Approximate values: calculated results with some random noise added.

At the approximate HSE06 level, the transition level above valence band (+3/+2) for Sb_Si-Si_i in c-Si is 0.52 eV.
Approximate HSE06 puts the metastable transition level below conduction band (+1/0) for Ge_La-O_i in hexagonal La2O3 (P-3m1) at 3.5 eV.
We consider Al_Ge or Al_Si at the Si0.5Ge0.5/Ge(001) heterointerface (1.55×10¹⁴/cm²) (remark: the alloy is an ordered stand-in), for which the approximate HSE06 partition energy (inside Si0.5Ge0.5 less inside Ge) is about 0.17 eV.
For a system consisting of Si replacing Al or In at the interface of In0.5Al0.5As grown on InP(001) (1.43×10¹⁴/cm²), the approximate HSE06 segregation energy (from the interior of In0.5Al0.5As) is -0.2 eV.
In this work, the segregation energy at the deepest site for Sc-doped Cu at 850 K at the approximate r²SCAN level is about -0.93 eV.
In approximate HSE06, the transition level below conduction band (+1/-1) associated with Ba_Hf-H_i in monoclinic HfO2 (remark: the host may rearrange around Ba_Hf–H_i(+1)) is 4.66 eV.
For the migration barrier (in all three dimensions) of diffusion of interstitial Zr in zincblende BN (2+ charge state), approximate HSE06 yields 3.72 eV.
Question: For diffusion of interstitial La in rocksalt MgO (3+ charge state) (remark: In r2SCAN a form with the displaced host atom further from the guest, or the host further rearranged, lies up to 0.9 eV below the lowest compact form; The r2SCAN search in 128 sites also met a path whose top is at only about 2.7 eV), what is the migration barrier (in all three dimensions) in approximate r²SCAN? Answer: 4.72 eV.
The approximate r²SCAN number for the segregation energy (from the interior of GaP) of Br as an interstitial at the interface of GaP on Si(001) (1.69×10¹⁴ per cm²) is about -0.45 eV.
Property: migration barrier (in all three dimensions); system: diffusion of interstitial Au in zincblende GaAs (1+ charge state); approximate HSE06 value: about 0.4 eV.
The segregation energy (from the interior of Ge) obtained with approximate HSE06 for interstitial hydrogen at the interface of germanium grown on (001)-oriented silicon (1.69×10¹⁴/cm²) is about -0.26 eV.
Within the approximate HSE06 with spin–orbit coupling approximation, the electron barrier from the first layer into the second for In0.5Al0.5P/Ge on GaAs(110) (remark: this method failed a lab check: barrier for electrons) takes the value -0.23 eV.
Turning to C replacing As or P at the interface of In0.5Ga0.5P grown on GaAs(001) (0.78×10¹⁴/cm²), the approximate r²SCAN segregation energy (from the interior of In0.5Ga0.5P) amounts to -0.18 eV.
With approximate r²SCAN, the energy relative to the main interface site (as an interstitial, in the interior of GaN) for the AlN/GaN(0001) heterojunction with an interfacial H interstitial (2.85×10¹⁴/cm²) is 0.03 eV.
The table lists the approximate PBE0 binding energy (positive if they attract) (N_O(+1) + Zn_Ga(-1) → N_O–Zn_Ga(0)) for N on O's site next to Zn on Ga's site in β-Ga2O3 (C2/m) as about 0.79 eV.
The table lists the approximate PBE0 transition level above valence band (-1/-2) for C_N-V_N in orthorhombic Si2N2O (Cmc21) (remark: C_N–v_N can rearrange into a lower defect) as 4.74 eV.
In approximate r²SCAN, the segregation energy per defect associated with the Ir Σ7(123) GB with P and C interstitials at sites 2 and 3 respectively is -1.58 eV.
